Estimates, from a fitted model

Columns: ML-estimated fundamental band gap [eV]; ML-estimated mean atomic volume [Å³]; ML-estimated melting point [K]; ML-estimated elastic modulus [GPa]
ErNi0.72Ru0.24Sb | 0.31, 20.6, 1693, 132
BaHf(PO4)2 | 6.5, 14.45, 1853, 97
RbLaGeSe4 | 2.5, 30.7, 1207, 30.3
KSmCdSe3 | 2.4, 29.1, 1325, 41.4
RbTl9BiB3Se11 | 1.3, 28.3, 770, 22.3
Cu2VO3(AsO4) | 2.5, 12.44, 1224, 88
Ce4GaBiS9 [Aea2, #41] | 1.9, 24.1, 1684, 72
Al4GeC4 [P63mc] | 2.3, 11.70, 1856, 253
Sr0.98Pb0.02In2O4 | 3.7, 13.13, 2034, 171
Al2NiSe4 | 1.3, 22.0, 1395, 55
CsCdDyTe3 | 1.8, 37.0, 1347, 30.2
Ag5Hg2Cl4Br5 | 2.6, 26.5, 566, 15.9
CsNi0.53Zn0.47AsO4 | 4.0, 17.10, 1338, 57
Rb2Hg3Se4 | 2.0, 30.2, 945, 28.9
Ba3Sn0.46Bi2.54Se8 | 0.78, 30.7, 1264, 50
BaLiFeF6 | 3.9, 13.58, 1013, 60
K0.6Cs1.4TeBr6 [Fm-3m, #225] | 2.1, 36.0, 935, 17.0
Na4.85Li0.15CoHO4 [Pnma, #62] | 2.3, 13.27, 1013, 54
Ce3Ag0.7776P0.0324SnS7 | 2.0, 23.5, 1646, 73
SnPbSe2 | 0.23, 27.7, 1174, 63
Tl0.25Na0.75SiHO3 [Cmce] | 4.9, 12.28, 855, 56
SmIn3B4O12 | 4.8, 10.95, 1743, 146
K3Er(AsS4)2 [C2/c, #15] | 2.3, 27.3, 947, 25.1
ZnCr5Au2S8 | 1.5, 18.26, 1470, 83